Crystal, Space group, Case, Method, Result
Co4Ge3Sb6Se3, "R-3, no. 148", temperature: 300, ML-r2SCAN meta-GGA, "directionally averaged lattice thermal conductivity κl at 300 K for a monoisotopic composition (Peierls–Boltzmann equation, r2SCAN) 5.8 W/m·K"
ScGaTeS6, "P-42_1m, no. 113", -, ML-r2SCAN meta-GGA, "directionally averaged lattice thermal conductivity κl at 300 K for a monoisotopic composition (Peierls–Boltzmann equation, r2SCAN) 2.51 W/m·K"
Sn3Ge5O12, R-3, at 300 K, ML-r2SCAN meta-GGA, isotopically pure lattice thermal conductivity 4.9 W/m·K
AuCuS4, "P2/c, no. 13", -, ML-r2SCAN+rVV10, "directionally averaged lattice thermal conductivity κl at 300 K for a monoisotopic composition (Peierls–Boltzmann equation, r2SCAN) 7.4 W/m·K"